Estimates, from a fitted model

# ML-estimated bandgap [eV]; ML-estimated volume per atom [Å³ per atom]; ML-estimated compression modulus [gigapascals]
Ni2Te3O7.2S0.8 3.1 14.97 45.7
LaLiSe2 2.6 25.0 44.3
AlMnTe2 1.8 28.5 32.1
NdLi2In5S12Si 2.6 22.0 47.7
Ca3PBr3 3.2 29.0 34.4
Cs2AgBiBr5.39I0.61 2.2 37.0 22.5
LiAl0.04Ga0.96Hg2Se4 1.4 25.4 43.3
Cd0.95Mn0.05O 2.4 13.14 148
V4SrLi2O12 2.8 13.43 46.4
ZnSrSiS4 4.1 22.8 44.9
SNbN2 1.4 13.83 95
O4S0.97Se0.03Sn 4.6 14.45 19.5
WMgBa2S6 1.6 23.6 57
Pr4Sb3Br13 2.1 32.7 23.8
Rb0.87Li0.13AsSe2 1.7 30.6 15.9
Lu0.22Nd0.78VO4 3.6 14.10 120
NaTbSe2 3.0 25.8 40.7
CrCd2I4 1.8 36.3 16.9
Ga0.73In0.27As0.28Sb0.72 0.52 28.1 59
Er3.88Y0.12BBr6 1.1 27.7 29.6
Na0.05Li0.95Br 7.3 21.3 25.9
Cd1.5Zn0.5NCl 2.3 19.17 68
Sr0.75Ca0.25CrO3 0.9 11.27 165
K3Se4CuSn 1.7 29.6 20.8